Estimates for ideal, clean interfaces

## Sn(100) deposited on N-terminated Ta2N(0001) (ε-Fe2N type)
surrogate r2SCAN+rVV10 results
remark: this method has passed no lab check, and failed one on pairs that react
work of separation: 0.98 J/m²